R-3m SrSn2As2(0001) on Pnna SnWO4(010) by ML-r²SCAN+rVV10 with HSE06 band edges (remark: this method failed a lab check) => barrier height Φ_Bn 0.1 eV
α-Al(111) on a rhombohedral CaCO3(10-11) substrate by ML-r²SCAN+rVV10 with HSE06 band edges (remark: this method failed a lab check) => barrier height Φ_Bn 2.7 eV
CsCl-type TmTl(111) on a cubic CdSe(110) substrate by ML-r²SCAN+rVV10 with HSE06 band edges (remark: this method failed a lab check; 4f levels left out) => barrier height Φ_Bn -0.3 eV
rhombohedral Sb(0001) on a tetragonal InGaP2(112) [zincblende (110)] substrate by ML-r²SCAN+rVV10 with HSE06 band edges (remark: this method failed a lab check) => barrier height Φ_Bn 1.0 eV
hexagonal Ru(0001) on a tetragonal Cu2HgSiTe4(001) substrate by ML-r²SCAN+rVV10 with HSE06 band edges (remark: this method failed a lab check) => barrier height Φ_Bn 0.3 eV
Fd-3m Pd13Te3(100) on Fm-3m HfO2(111) by ML-r²SCAN+rVV10 with HSE06 band edges (remark: this method failed a lab check) => barrier height Φ_Bn 2.2 eV
tetragonal Zr2Si(211) on a trigonal SrZn2As2(0001) substrate by ML-r²SCAN+rVV10 with HSE06 band edges (remark: this method failed a lab check) => barrier height Φ_Bn 0.5 eV
rutile RuO2(110) on a cubic CdSe(110) substrate, coincidence cell 2 by ML-r²SCAN+rVV10 with HSE06 band edges (remark: this method failed a lab check) => barrier height Φ_Bn 0.4 eV
α-W(100) on a chalcopyrite AgAlTe2(110) substrate by ML-r²SCAN+rVV10 with HSE06 band edges (remark: this method failed a lab check) => barrier height Φ_Bn 0.9 eV
cubic PtSn2(110) on a rhombohedral BaGeF6(01-12) substrate by ML-r²SCAN+rVV10 with HSE06 band edges (remark: this method failed a lab check) => barrier height Φ_Bn 2.3 eV
Pm-3m ErMg(110) on Pm-3m CsPbCl3(100), fit 3 by ML-r²SCAN+rVV10 with HSE06 band edges (remark: this method failed a lab check; 4f levels left out) => barrier height Φ_Bn 0.4 eV
Pnma PtSi(011) on Cmcm Ca3VN3(100) by ML-r²SCAN+rVV10 with HSE06 band edges (remark: this method failed a lab check) => barrier height Φ_Bn 1.0 eV
CrB-type NiB(010) on a tetragonal Ga2AsP(100) [zincblende (110)] substrate by ML-r²SCAN+rVV10 with HSE06 band edges (remark: this method failed a lab check) => barrier height Φ_Bn 1.1 eV
α-Al(110) on a hexagonal MoTe2(0001) substrate by ML-r²SCAN+rVV10 with HSE06 band edges (remark: this method failed a lab check) => barrier height Φ_Bn 0.3 eV
α-Ti3SiC2(10-12) on a cubic LaN(100) substrate by ML-r²SCAN+rVV10 with HSE06 band edges (remark: this method failed a lab check) => barrier height Φ_Bn -0.5 eV
monoclinic TaAs2(20-1) on a cubic Rb2O(100) substrate, coincidence cell 2 by ML-r²SCAN+rVV10 with HSE06 band edges (remark: this method failed a lab check) => barrier height Φ_Bn 2.1 eV
cubic LaPd3(100) on a cubic SrTiO3(100) substrate, coincidence cell 2 by ML-r²SCAN+rVV10 with HSE06 band edges (remark: this method failed a lab check) => barrier height Φ_Bn 0.2 eV
cubic Laves phase YPt2(110) on a tetragonal ZnSiAs2(110) substrate by ML-r²SCAN+rVV10 with HSE06 band edges (remark: this method failed a lab check) => barrier height Φ_Bn 1.1 eV
L12 Ni3Si(110) on a trigonal Te(10-10) substrate by ML-r²SCAN+rVV10 with HSE06 band edges (remark: this method failed a lab check) => barrier height Φ_Bn 0.3 eV
orthorhombic TiSi(110) on an orthorhombic SrCaSi(001) substrate by ML-r²SCAN+rVV10 with HSE06 band edges (remark: this method failed a lab check) => barrier height Φ_Bn 0.5 eV
rhombohedral Zr3O(0001) on an orthorhombic Ba2ZnAs2(110) substrate, coincidence cell 2 by ML-r²SCAN+rVV10 with HSE06 band edges (remark: this method failed a lab check) => barrier height Φ_Bn 0.2 eV
C2/c Pd5B2(100) on Pm-3m Ca3SnO(110) by ML-r²SCAN+rVV10 with HSE06 band edges (remark: this method failed a lab check) => barrier height Φ_Bn 0.7 eV
cubic SrTl(110) on a tetragonal LaCuOSe(102) substrate by ML-r²SCAN+rVV10 with HSE06 band edges (remark: this method failed a lab check) => barrier height Φ_Bn 1.2 eV
R-3m PdCoO2(01-12) on P-4m2 InGaSb2(100) [zincblende (110)] by ML-r²SCAN+rVV10 with HSE06 band edges (remark: this method failed a lab check) => barrier height Φ_Bn -0.1 eV
TiSi2(010) [Cmcm] on a tetragonal SnO2(110) substrate, coincidence cell 3 by ML-r²SCAN+rVV10 with HSE06 band edges (remark: this method failed a lab check) => barrier height Φ_Bn -0.4 eV
hexagonal Zr5Al3C(10-10) on a monoclinic HgCdO2(11-1) substrate by ML-r²SCAN+rVV10 with HSE06 band edges (remark: this method failed a lab check) => barrier height Φ_Bn -0.1 eV
cubic ZrN(100) on a rhombohedral AlF3(0001) substrate by ML-r²SCAN+rVV10 with HSE06 band edges (remark: this method failed a lab check) => barrier height Φ_Bn 2.4 eV
hexagonal Ti2AlC(0001) on a β-BaCu4S3(010) substrate by ML-r²SCAN+rVV10 with HSE06 band edges (remark: this method failed a lab check) => barrier height Φ_Bn -0.1 eV
orthorhombic V3B4(001) on an orthorhombic AlGaN2(010) [wurtzite (10-10)] substrate, coincidence cell 4 by ML-r²SCAN+rVV10 with HSE06 band edges (remark: this method failed a lab check) => barrier height Φ_Bn 1.9 eV
cubic CoAl(110) on an orthorhombic CsS(011) substrate by ML-r²SCAN+rVV10 with HSE06 band edges (remark: this method failed a lab check) => barrier height Φ_Bn 2.3 eV
hexagonal Pt2B(0001) on an orthorhombic Ca2SiO4(010) substrate by ML-r²SCAN+rVV10 with HSE06 band edges (remark: this method failed a lab check) => barrier height Φ_Bn 2.7 eV
Cmcm Hf3AlN(001) on P-3m1 MgCl2(0001) by ML-r²SCAN+rVV10 with HSE06 band edges (remark: this method failed a lab check) => barrier height Φ_Bn 1.1 eV